Calculated results with some random noise added

We ran approximate HSE06 on Li at an interstitial site in the first coordination shell of the S_O substitutional defect in monoclinic HfO2 (remark: a level of S_O–Li_i may be missing) and found that its binding energy (attraction positive) for S_O(0) + Li_i(+1) → S_O–Li_i(+1) is -0.15 eV.
When a missing O atom beside a C atom occupying an O site in corundum (Al2O3) is calculated with approximate HSE06 (remark: the host may rearrange around C_O–v_O(+8); C_O–v_O(+8) may not be converged; C_O(+6) may not be converged), the binding energy (positive if they attract) (Fermi level at the valence band's top) is -3.34 eV.